Output of a DFT surrogate for possibly hypothetical materials (not calculations):

[ML-DFT-r2SCAN] ordered Sr0.5Ca0.5CO3 [C2/c, no. 15]: cohesive energy = 6.04 eV atom⁻¹
[ML-r2SCAN+rVV10] PtCl6F2 [P2_1/c, no. 14]: electron DOS mass mde = 3.6 m_0
[ML-DFT-HSE06] V3(YO4)2 [R-3m]: largest local moment = 1.50 Bohr magnetons
[ML-DFT-r2SCAN] TlRhFe2Bi8S16 [R3m]: mh* (ab plane) = 4.3 m_0
[ML-DFT-r2SCAN] YZrTaTiCu20 [Pmmm, no. 47]: imaginary part of the interband dielectric function at 1.5 eV = 23.6
[ML-DFT-r2SCAN] W2TaRu3Zn2 [P6_3/mmc, no. 194]: cohesive energy = 5.86 eV atom⁻¹
[ML-DFT-r2SCAN] YSc3S3N2 [C2/m]: wavenumber of the highest-lying longitudinal polar phonon = 723 cm^-1
[ML-DFT-r2SCAN] Cs12PdIr3Cl28 [Immm, no. 71]: volume per atom = 33.0 Å^3/atom